Properties predicted by machine learning for materials that may not exist (not calculations).

Al$_3$Cu–a-ZrO$_2$ interface by ML-r²SCAN (remark: a learned potential made the glass) → W$_{sep}$ (unrelaxed) 2.0 J/m²
Rh3Nb on amorphous ZrO2 with 7 O/nm² between them by ML-r²SCAN (remark: a learned potential made the glass) → W$_{sep}$ (unrelaxed) 3.3 J/m²
PtNb–a-ZrO$_2$ interface by ML-r²SCAN (remark: a learned potential made the glass) → W$_{sep}$ (unrelaxed) 3.1 J/m²
crystalline HfTa–a-ZrO$_2$ interface by ML-r²SCAN (remark: a learned potential made the glass) → W$_{sep}$ (unrelaxed) 4.2 J/m²
NbTi–a-ZrO$_2$ interface, with 2 interfacial O atoms per nm² by ML-r²SCAN (remark: a learned potential made the glass) → W$_{sep}$ (unrelaxed) 4.1 J/m²
Ir$_3$Be–a-ZrO$_2$ interface by ML-r²SCAN (remark: a learned potential made the glass) → W$_{sep}$ (unrelaxed) 2.7 J/m²
RhRu–a-HfSiO$_4$ interface by ML-r²SCAN (remark: a learned potential made the glass) → W$_{sep}$ (unrelaxed) 1.0 J/m²
Mn$_3$In–a-Al$_2$O$_3$ interface by ML-r²SCAN (remark: a learned potential made the glass) → W$_{sep}$ (unrelaxed) 0.5 J/m²
W$_3$Si–a-Al$_2$O$_3$ interface by ML-r²SCAN (remark: a learned potential made the glass) → W$_{sep}$ (unrelaxed) 1.6 J/m²
largely disordered LaLu–a-HfO$_2$ interface by ML-r²SCAN (remark: a learned potential made the glass) → W$_{sep}$ (unrelaxed) 4.1 J/m²
Ag3In on amorphous ZrO2 by ML-r²SCAN (remark: a learned potential made the glass) → W$_{sep}$ (unrelaxed) 0.5 J/m²
Lu3Tc on amorphous HfO2 with 2 O/nm² between them by ML-r²SCAN (remark: a learned potential made the glass) → W$_{sep}$ (unrelaxed) 4.0 J/m²
Cr3Ta on amorphous Al2O3 by ML-r²SCAN (remark: a learned potential made the glass) → W$_{sep}$ (unrelaxed) 2.7 J/m²
IrMg on amorphous SiO2 by ML-r²SCAN (remark: a learned potential made the glass) → W$_{sep}$ (unrelaxed) 1.5 J/m²
HfSi–a-HfO$_2$ interface by ML-r²SCAN (remark: a learned potential made the glass) → W$_{sep}$ (unrelaxed) 2.5 J/m²
Au$_3$Hf–a-SiO$_2$ interface by ML-r²SCAN (remark: a learned potential made the glass) → W$_{sep}$ (unrelaxed) 0.5 J/m²
largely disordered La–a-HfSiO$_4$ interface by ML-r²SCAN (remark: a learned potential made the glass) → W$_{sep}$ (unrelaxed) 3.2 J/m²
Cr$_3$Sb–a-HfO$_2$ interface by ML-r²SCAN (remark: a learned potential made the glass) → W$_{sep}$ (unrelaxed) 0.8 J/m²
Rh$_3$Y–a-Al$_2$O$_3$ interface by ML-r²SCAN (remark: a learned potential made the glass) → W$_{sep}$ (unrelaxed) 2.4 J/m²
crystalline AgTi–a-SiO$_2$ interface by ML-r²SCAN (remark: a learned potential made the glass) → W$_{sep}$ (unrelaxed) 1.5 J/m²
crystalline MoAl on amorphous HfO2 by ML-r²SCAN (remark: a learned potential made the glass) → W$_{sep}$ (unrelaxed) 2.4 J/m²
Co$_3$Hf–a-HfO$_2$ interface by ML-r²SCAN (remark: a learned potential made the glass) → W$_{sep}$ (unrelaxed) 3.0 J/m²
largely disordered RuMo–a-HfSiO$_4$ interface, with 7 interfacial O atoms per nm² by ML-r²SCAN (remark: a learned potential made the glass) → W$_{sep}$ (unrelaxed) 1.5 J/m²
crystalline Hf3TlN4 on amorphous Al2O3 by ML-r²SCAN (remark: a learned potential made the glass) → W$_{sep}$ (unrelaxed) 1.1 J/m²
crystalline NbTiN$_2$–a-Al$_2$O$_3$ interface, with 2 interfacial O atoms per nm² by ML-r²SCAN (remark: a learned potential made the glass) → W$_{sep}$ (unrelaxed) 2.8 J/m²
Ir$_3$Ru–a-HfO$_2$ interface by ML-r²SCAN (remark: a learned potential made the glass) → W$_{sep}$ (unrelaxed) 2.0 J/m²
crystalline Ti$_3$WN$_4$–a-HfO$_2$ interface by ML-r²SCAN (remark: a learned potential made the glass) → W$_{sep}$ (unrelaxed) 2.0 J/m²
Ca$_3$In–a-SiO$_2$ interface by ML-r²SCAN (remark: a learned potential made the glass) → W$_{sep}$ (unrelaxed) 2.8 J/m²
Ta$_3$Bi–a-Al$_2$O$_3$ interface by ML-r²SCAN (remark: a learned potential made the glass) → W$_{sep}$ (unrelaxed) 0.5 J/m²
WMo–a-ZrO$_2$ interface by ML-r²SCAN (remark: a learned potential made the glass) → W$_{sep}$ (unrelaxed) 3.0 J/m²
crystalline Ti$_3$TcN$_4$–a-ZrO$_2$ interface by ML-r²SCAN (remark: a learned potential made the glass) → W$_{sep}$ (unrelaxed) 2.1 J/m²
NiSi–a-Al$_2$O$_3$ interface, with 2 interfacial O atoms per nm² by ML-r²SCAN (remark: a learned potential made the glass) → W$_{sep}$ (unrelaxed) 2.1 J/m²